# Properties predicted by machine learning

With ML-r2SCAN, we obtain for Mg21Zn4Cr3Rh20 (space group Ima2) an enthalpy of formation of -0.42 eV atom⁻¹.
With ML-r2SCAN, we obtain for a neutral Mg vacancy in MgPdSb (space group F-43m) (Mg-rich) a defect formation enthalpy ΔHf of 2.33 eV.
Calculations on amorphous Co91C9 with ML-r2SCAN (remark: a learned potential made the glass) yield a density (d) of 8.69 g cm⁻³.
With ML-r2SCAN+rVV10, we obtain for Ni(111) on W5Si3(101) (W5Si3 structure) (remark: this method failed a lab check) a separation work of 4.50 J m⁻².
Calculations on Ag migration by the vacancy mechanism in Sn14F14AgN5O3 (space group P2/c) (charge: 1, path: the easiest) with ML-HSE06 on a learned potential's paths yield a migration energy of 1.07 eV.
With ML-r2SCAN, we obtain for Rb2 S4 Se1 Th1 Zn2 (space group C2/c) an estimated band gap of 2.09 eV.
With ML-r2SCAN+rVV10, we obtain for Fr1 Mg1 Nd1 Po3 (space group Cmcm) (remark: without LO-TO splitting) a highest optical phonon frequency at Γ of 249 cm^-1.
With ML-HSE06+SOC, we obtain for In0.3125Ga0.6875Sb/In0.875Ga0.125As0.75Sb0.25 on In0.125Al0.875Sb(001) (remark: this method failed a lab check) a conduction band discontinuity ΔEc (positive if higher in the second layer) of -0.64 eV.
With ML-r2SCAN, we obtain for amorphous Si60Mg31Mn9 oxide (remark: a learned potential made the glass) a formation energy per atom (ΔEf) of -2.84 eV atom⁻¹.
Calculations on Ca1 Er2 Ga2 Li4 N6 (space group C2/m) with ML-HSE06 (remark: 4f levels left out) yield an estimated band gap of 3.34 eV.
With an ML model of the study of a defect (r2SCAN, against HSE06's band edges), we obtain for B on N's site in TlGa3N4 (space group Cm) (remark: further charges may be stable) a mid-gap defect formation energy in the most favourable chemical-potential limit of 5.01 eV.
With ML-r2SCAN+rVV10 with HSE06 band edges, we obtain for the Cmce KO(110)/P4mm BaTiO3(100) interface a valence band discontinuity ΔEv (positive if higher in the film) of 0.94 eV.
Calculations on Se on Sb's site in NaSb (space group P21/c) with ML-HSE06 (remark: further charges may be stable) yield an acceptor level (0/-) above Ev of 0.70 eV.
Calculations on arsenic on the lithium site in As1 Ca1 Li1 (space group P4/nmm) with ML-DD-RSH-CAM (remark: further charges may be stable) yield an acceptor level (0/-) above Ev of 1.36 eV.
Calculations on Nb2Mo2O11 (space group Imm2) with ML-r2SCAN+rVV10 yield an average electron effective mass of 1.02 m_e.
Calculations on diffusion of interstitial selenium in ordered BeTe0.25Se0.75 (space group P-43m) (path: the easiest) with ML-HSE06 on a learned potential's paths yield a migration energy of 0.44 eV.